According to ML-r2SCAN, La2Fe4CuAs3 (P-4m2) has a reflectance (633 nm) of 49.1 %.
According to ML-r2SCAN, Hf3Tl5 (Cmcm) has a reflectance (633 nm) of 57.9 %.
According to ML-r2SCAN, hexagonal ScTi5 (#189) has a reflectance (633 nm) of 59.3 %.
According to ML-r2SCAN, orthorhombic Ca5F (#65) has a reflectance (633 nm) of 67.0 %.
At the ML-r2SCAN level, tetragonal Sc5VZn4 (#123) shows a reflectance (633 nm) of 47.3 %.
At the ML-r2SCAN level, Sc8AuW2 (C2/m) shows a reflectance (633 nm) of 53.6 %.
At the ML-r2SCAN level, orthorhombic Ba3CaSc8SeO3 (#38) shows a reflectance (633 nm) of 45.6 %.
According to ML-r2SCAN, tetragonal La3Sc6Ir2Ru5 (#123) has a reflectance (633 nm) of 52.4 %.